Estimates for ideal, clean interfaces

ML-estimated r2SCAN+rVV10 predicts that Ir3Si(101) on ZrW2(110) has an interfacial work of separation of 5.66 J/m2.
ML-estimated r2SCAN+rVV10 gives Cr3C(001) on silica(100) (P41212) (remark: this method failed a lab check: work of separation) an interfacial work of separation of 3.17 J/m2.
ML-estimated r2SCAN+rVV10 gives lithium fluoride (100) on Mg2NF(001) an interfacial work of separation of 1.26 J/m2.
ML-estimated r2SCAN+rVV10 predicts that Cu3Sn(100) on pentamolybdenum trisilicide (101) has an interfacial work of separation of 3.06 J/m2.
ML-estimated r2SCAN+rVV10 predicts that strontium hafnate (010) on bismuth oxyiodide (001) has an interfacial work of separation of 0.49 J/m2.
ML-estimated r2SCAN+rVV10 predicts that scandium dodecaboride (110) on K3OI(110) (remark: this method failed a lab check: work of separation) has an interfacial work of separation of 1.6 J/m2.
ML-estimated r2SCAN+rVV10 gives Re(0001) on HfC(001) (rock salt structure) (remark: this method has passed no lab check, and failed one on pairs that react) an interfacial work of separation of 3.47 J/m2.
ML-estimated r2SCAN+rVV10 predicts that BaMg2As2(0001) on aluminum nitride (10-10) has an interfacial work of separation of 1.49 J/m2.